Neural-network predictions for possibly hypothetical materials (not calculations).

Na2ScBiO4 (P-3m1, no. 164) by ML-HSE06 => predicted band-gap energy 2.71 eV
tetragonal BaWO4 (001) on a tetragonal ThOTe (001) substrate by ML-r2SCAN+rVV10 with HSE06 band edges => VBM of BaWO4 relative to ThOTe -2.79 eV